Formula, Theory, Remark, Result
Cu(111)/Al-terminated Ti2AlN(0001) (211 MAX type), ML-r2SCAN+rVV10, this method failed a lab check, ideal work of separation (W_sep) 3.36 J/m²
Ge/Si0.53125Ge0.46875 on ZnSe(110), ML-HSE06+SOC, this method failed a lab check, hole barrier from the first layer into the second layer 0.35 eV